ordered Hg₀.₂Zn₀.₈Se (I4̄m2) | ML-r2SCAN meta-GGA | largest longitudinal piezoelectric voltage constant: 21 mV m/N
Ag₂CdSiS₄ (I4̄2m) | ML-r2SCAN meta-GGA | largest longitudinal piezoelectric voltage constant: 95 mV m/N
Sr₅Al₆O₁₄ (Cmc2₁) | ML-r2SCAN meta-GGA | largest longitudinal piezoelectric voltage constant: 31 mV m/N
Y₃Cu₃Sb₄ (I4̄3d) | ML-r2SCAN meta-GGA | largest longitudinal piezoelectric voltage constant: 32 mV m/N
SbSc3(BO3)4 (R32) | ML-r2SCAN meta-GGA | largest longitudinal piezoelectric voltage constant: 35 mV m/N
BaLaTeN (Pca2₁) | ML-r2SCAN meta-GGA | largest longitudinal piezoelectric voltage constant: 191 mV m/N
Ti₂Fe₂InSb (I4̄2d) | ML-r2SCAN meta-GGA | largest longitudinal piezoelectric voltage constant: 45 mV m/N
AgGa₅Te₈ (P1) | ML-r2SCAN+rVV10 and r2SCAN | largest longitudinal piezoelectric voltage constant: 20 mV m/N
RaZrSi₃O₉ (P6̄c2) | ML-r2SCAN meta-GGA | largest longitudinal piezoelectric voltage constant: 16 mV m/N
CaMgSbN₃ (Cmc2₁) | ML-r2SCAN meta-GGA | largest longitudinal piezoelectric voltage constant: 126 mV m/N
HgCdS2 (P-4m2) | ML-r2SCAN meta-GGA | largest longitudinal piezoelectric voltage constant: 99 mV m/N
Mg₂Bi₄P₂WO₁₆ (Pna2₁) | ML-r2SCAN meta-GGA | largest longitudinal piezoelectric voltage constant: 50 mV m/N
Ca₂WO₅ (C2) | ML-r2SCAN meta-GGA | largest longitudinal piezoelectric voltage constant: 163 mV m/N
ZnGeSb₂ (I4̄2d) | ML-r2SCAN+rVV10 and r2SCAN | largest longitudinal piezoelectric voltage constant: 11 mV m/N
ordered Mg₀.₂₅Cd₀.₂₅Zn₀.₅Se (I4̄2m) | ML-r2SCAN+rVV10 and r2SCAN | largest longitudinal piezoelectric voltage constant: 36 mV m/N
ordered Ba₀.₅Sr₂.₅O₅ (P1) | ML-r2SCAN+U and HSE06 | largest longitudinal piezoelectric voltage constant: 22 mV m/N
Al2Ag2Te2SeS (Imm2) | ML-r2SCAN+rVV10 and r2SCAN | largest longitudinal piezoelectric voltage constant: 69 mV m/N
Nb₃SI₇ (P3m1) | ML-r2SCAN+rVV10 and r2SCAN | largest longitudinal piezoelectric voltage constant: 107 mV m/N
ordered CdSn₀.₅Si₀.₅As₂ (I4̄) | ML-r2SCAN+rVV10 and r2SCAN | largest longitudinal piezoelectric voltage constant: 9 mV m/N
Gd₃MnGaS₇ (P6₃) | ML-r2SCAN and HSE06 | largest longitudinal piezoelectric voltage constant: 107 mV m/N
Rb4Al2S5 (Pna21) | ML-r2SCAN+rVV10 and r2SCAN | largest longitudinal piezoelectric voltage constant: 86 mV m/N
MgAl2Te4 (I-4) | ML-r2SCAN+rVV10 and r2SCAN | largest longitudinal piezoelectric voltage constant: 34 mV m/N
SrZn4Te5 (I-4m2) | ML-r2SCAN meta-GGA | largest longitudinal piezoelectric voltage constant: 19 mV m/N
Na₃Y(CO₃)₃ (Ama2) | ML-r2SCAN and HSE06 | largest longitudinal piezoelectric voltage constant: 66 mV m/N